Neural-network predictions for known or invented materials:

## Sc4GeSbS2 [P2/m]
ML-r2SCAN+rVV10 results
Poisson's ratio σ: 0.235

## LaAl6Ga3Si2GeRh2 [P-62m]
ML-DFT (r2SCAN) results
Poisson's ratio σ: 0.292

## BaTiGaSb2 [I-4m2]
ML-DFT (r2SCAN) results
Poisson's ratio σ: 0.303

## Cu3Si [Pnma]
ML-DFT (r2SCAN) results
Poisson's ratio σ: 0.336

## K2B4O7 [P-1]
ML-DFT (r2SCAN) results
Poisson's ratio σ: 0.261

## CaIr2GaSi [P4/nmm]
ML-DFT (r2SCAN) results
Poisson's ratio σ: 0.335

## CeSi6 [Cmcm]
ML-DFT (r2SCAN) results
Poisson's ratio σ: 0.251

## Y16Ir4In4O [F-43m]
ML-DFT (r2SCAN) results
Poisson's ratio σ: 0.287

## Ga4Cu4Pt9Rh3 [P4/mmm]
ML-DFT (r2SCAN) results
Poisson's ratio σ: 0.352

## ScPd4In3 [I4/mmm]
ML-DFT (r2SCAN) results
Poisson's ratio σ: 0.353

## CaCe2Ag2F10 [P2_1/c]
ML-DFT (r2SCAN) results
Poisson's ratio σ: 0.354

## Sc2AlNi2Sn2 [Cm]
ML-DFT (r2SCAN) results
Poisson's ratio σ: 0.261